Crystal  Symmetry  Method  Resistivity times mean free path along worst axis [×10⁻¹⁶ Ω m²]
Ge₄RhAl₂Zn  R-3m  ML-r²SCAN  30.7
Hf₃Pd₂ZnPt₃  P-62m  ML-r²SCAN  27.1
CaRu₄Sb₆  I-42m  ML-r²SCAN  64
LaAg₄Au₂  P4₂/mnm  ML-r²SCAN  19.8
LaPON  P4/nmm  ML-r²SCAN  255
ZrAs₂Sb  I-4m2  ML-r²SCAN  34.5
Hf5Si  Cmmm  ML-r²SCAN  21.1
La2CuZn4Ge3  P-4m2  ML-r²SCAN  77
YbZrBi  I4/mmm  ML-r2SCAN+rVV10  51
HfZrIn₄CuPt  Pm  ML-r²SCAN  43.0
Hf₂YRu  P4/mmm  ML-r²SCAN  21.3
TiIr₅Si  C2/c  ML-r²SCAN  22.9
MoCrC₂  I-4m2  ML-r²SCAN  27.4
Ca2Pt4ZnSn3  P-4m2  ML-r²SCAN  27.3
Eu₂P₃S₁₀  Cm  ML-r²SCAN  423
YMgGaGe  Pmmm  ML-r²SCAN  14.1
Ti₂Zn₃Co₁₂Ru₅Rh₁₈  P2  ML-r²SCAN  27.1
Mg3IrAl3Ge2  C2  ML-r²SCAN  19.9
LaNiGa₁₁  C2/m  ML-r²SCAN  16.6
Ti3NbV8  R3m  ML-r²SCAN  15.3
Mg₃Ta₅₅Ti₃Si₁₅C₃  P321  ML-r²SCAN  27.7
EuNiSn  P6₃/mmc  ML-r²SCAN  24.8
Ca₂Mn₇ZnIn₂₈Ru₁₄  R-3m  ML-r²SCAN  63
TePt₂Zn₁₀  Fmmm  ML-r²SCAN  19.2
Sr3LaMn4O12  P-42m  ML-r2SCAN+U  38.2
ScLa2Zn9  R-3m  ML-r²SCAN  16.9
La₂Ni₄GaN₃  P-4m2  ML-r²SCAN  31.2
NpCoGe₂  Cmcm  ML-r²SCAN  49.4
Yb₂VCu₃Ni₆P₅  P-62m  ML-r²SCAN  40.3
HfCoB₄  Pbam  ML-r²SCAN  26.6
MgPd3Sn2  C2/m  ML-r²SCAN  22.8
Sc₉TaIn₆Rh₁₂  C2/m  ML-r²SCAN  37.8